Output of a DFT surrogate (not simulated directly).

Within ML-r2SCAN+rVV10, TlRb3I4 (Cmmm) is found to have an average electron effective mass of 0.55 m₀.

Cs2SnSeS2 (C2/m) was studied in ML-r2SCAN+rVV10, where its average electron effective mass equals 0.59 m₀.

CsBi4F13 (I-4) was studied in ML-r2SCAN meta-GGA, where its average electron effective mass equals 3.9 m₀.

Within ML-r2SCAN+rVV10, KSn2Br5 (I4/mcm) is found to have an average electron effective mass of 0.48 m₀.

K2Mg2NiH6 (Pnma) was studied in ML-r2SCAN meta-GGA, where its average electron effective mass equals 0.77 m₀.

Within ML-r2SCAN+rVV10, C7H7IHf2O3 (P-1) is found to have an average electron effective mass of 6.0 m₀.

Within ML-r2SCAN+U+rVV10, Na9Pu4I6Cl15 (Pm) is found to have an average electron effective mass of 37 m₀.

Sr2Sc(CO3)F5 (P2_1/c) was studied in ML-r2SCAN meta-GGA, where its average electron effective mass equals 29 m₀.